Y2Si2O7 [C2/m], H interstitial, in the growth that favours it most
functional: ML-r2SCAN with HSE06 band edges
remark: further charges may be stable
formation energy (E_F = E_g/2): 1.21 eV

AgGaS2 [I-42d], Si on Ga's site, in the growth that favours it most
functional: ML-r2SCAN with HSE06 band edges
remark: further charges may be stable
formation energy (E_F = E_g/2): 0.34 eV

PuF4 [Fmmm], F vacancy, in the growth that favours it most
functional: ML-r2SCAN+rVV10 with HSE06 band edges
remark: further charges may be stable
formation energy (E_F = E_g/2): -0.48 eV

ordered Ga0.25Al0.75Sb [P-43m], substitutional Be impurity at the Ga site
functional: an ML model of the study of a defect (r2SCAN+rVV10, against HSE06's band edges)
remark: further charges may be stable
defect formation energy (DFE) with E_F at the center of the band gap, under defect-favoring growth conditions: 0.14 eV

SrTeO4 [Pbcn], substitutional Au impurity at the Sr site, in the growth that favours it most
functional: ML-r2SCAN with HSE06 band edges
remark: further charges may be stable
formation energy (E_F = E_g/2): 2.45 eV

CaHgZn2S4 [I-42m], S vacancy, in the growth that favours it most
functional: ML-r2SCAN with HSE06 band edges
remark: further charges may be stable
formation energy (E_F = E_g/2): 1.72 eV

As2Te3 [R-3m], H interstitial
functional: an ML model of the study of a defect (r2SCAN+rVV10, against HSE06's band edges)
remark: further charges may be stable
defect formation energy (DFE) with E_F at the center of the band gap, under defect-favoring growth conditions: 1.48 eV

Ba3SiO5 [Pnma], substitutional C impurity at the Si site
functional: an ML model of the study of a defect (r2SCAN+rVV10, against HSE06's band edges, with one trapped carrier's self-interaction removed)
remark: further charges may be stable
defect formation energy (DFE) with E_F at the center of the band gap, under defect-favoring growth conditions: 1.21 eV

Pb2NbO2(SeO3)2Cl [P2_1], O on the Cl site, in the growth that favours it most
functional: ML-r2SCAN with HSE06 band edges
remark: further charges may be stable
formation energy (E_F = E_g/2): 1.34 eV

titanium tin oxide (TiSnO4) [Cmmm], substitutional vanadium impurity at the Ti site
functional: an ML model of the study of a defect (r2SCAN, against HSE06's band edges)
remark: further charges may be stable
defect formation energy (DFE) with E_F at the center of the band gap, under defect-favoring growth conditions: -0.13 eV

C10H14B2CdCl4N2O4 [P-1], H on Cd's site, in the growth that favours it most
functional: ML-r2SCAN with HSE06 band edges
remark: further charges may be stable
formation energy (E_F = E_g/2): 1.24 eV

silver lithium titanium telluride (AgLi3TiTe4) [P2_1/c], H interstitial
functional: an ML model of the study of a defect (r2SCAN, against HSE06's band edges)
remark: further charges may be stable
defect formation energy (DFE) with E_F at the center of the band gap, under defect-favoring growth conditions: 1.75 eV

cesium silver tantalum sulfide (CsAg2TaS4) [Ama2], Cu interstitial
functional: an ML model of the study of a defect (r2SCAN+rVV10, against HSE06's band edges)
remark: further charges may be stable
defect formation energy (DFE) with E_F at the center of the band gap, under defect-favoring growth conditions: 1.40 eV

CuBiSCl2 [Cmcm], Bi on the Cu site, in the growth that favours it most
functional: ML-r2SCAN with HSE06 band edges
remark: further charges may be stable
formation energy (E_F = E_g/2): 1.29 eV

chalcopyrite MgSnP2, substitutional In impurity at the Sn site, in the growth that favours it most
functional: ML-r2SCAN+rVV10 with HSE06 band edges
remark: further charges may be stable
formation energy (E_F = E_g/2): 0.59 eV

zinc fluoride (ZnF2) [P4_2/mnm], substitutional Li impurity at the Zn site, in the growth that favours it most
functional: ML-r2SCAN with HSE06 band edges
remark: further charges may be stable
formation energy (E_F = E_g/2): -0.45 eV